Source of all values: a machine-learned model estimating the named method's output, not calculations or measurements. Some random noise has been added.

Result for a vacant site bordered by one In and one Se in substitutional positions in germanium, surrogate HSE06 level, vacancy-dopant cluster binding energy (amount by which the neutral cluster lies below all its isolated neutral parts): about 3.68 eV.
Turning to a pair of adjacent defects in InP (F-43m) comprising a single Y atom replacing In and the Ru interstitial, the surrogate HSE06 binding energy (drop in energy from two distant neutral defects to one neutral pair) amounts to about 0.4 eV.
Here the defect-defect binding energy for a pair of adjacent defects in zinc-blende GaP comprising the B-on-Ga substitution and one S atom in place of a host P atom (remark: all defects neutral) is given by surrogate HSE06 as -0.10 eV.
Here the relaxed separation work for B-type pentoxide-type Nb2O5(111) coated with Mo(110), with C at a dose of 1.2e15 cm^-2 at the boundary (remark: not checked against measurements) is given by surrogate r2SCAN as about 0.4 J/m2.
The surrogate HSE06 data give the defect-pair binding energy for the Al interstitial with one Zn atom in place of a host Ge atom as its nearest neighbour in Ge (Fd-3m) (remark: all defects neutral) as 1.93 eV.
Using surrogate r2SCAN+rVV10, we find that the work of separation for the Sb(0001)/W2B(101) (CuAl2 structure) junction incorporating N at a coverage of 1.17 ML (remark: this method has passed no lab check, and failed one on pairs that react) is about 0.42 J/m².
The surrogate r2SCAN prediction for the segregation energy of the Pt_i defect at the junction of YIn3 and Si(001) (remark: an idealized interface) is -3.8 eV.
Note on rutile-type TiO2(110) covered first with 2.6e14 atoms/cm² of Cl and then with Ga(010) (remark: not checked against measurements): relaxed work of separation with surrogate r2SCAN is 0.61 J/m2.
